Values estimated by a neural network for possibly hypothetical materials:

- cubic RbMnF₃ (111) deposited on trigonal La₂O₂Se (011̄1): ML-r²SCAN+rVV10 (remark: this method failed a lab check) work of separation 0.90 J/m²